Machine-learning estimates, not calculations

Formula & Symmetry & System & Theory & Remark & Result \\
\hline
alpha-Al2O3 & R-3c & Br on O's site next to Mg on Al's site & surrogate HSE06 & - & energy released by the reaction Br_O(+1) + Mg_Al(+1) → Br_O–Mg_Al(+2) 1.17 eV \\
rutile TiO2 & - & nearest-neighbour pair of an extra Cl atom between lattice sites and a vacancy left by a missing O atom & surrogate HSE06 & shallow levels aren't counted & location of ε(+2/+1) above the valence band edge 2.47 eV \\
4H-SiC & - & Y_Si bound to a nearest-neighbour Si vacancy [0] & estimated HSE06 & - & migration enthalpy 5.59 eV \\
ZnS & F-43m & interstitial Ta in charge state +1, zinc-blende & estimated HSE06 & - & rate-limiting migration barrier 1.22 eV \\